# Neural-network predictions for materials that may not exist (not first-principles results)

With ML-DFT-r2SCAN, we obtain for a (010) slab of La$_{7}$DySb$_{8}$ (lanthanum dysprosium antimonide) (space group Pmm2) an electron work function of 3.76 eV.
Calculations on LaZr$_{2}$PtGa intermetallic (space group I4mm) with ML-DFT-r2SCAN yield a shear modulus of 30.2 GPa.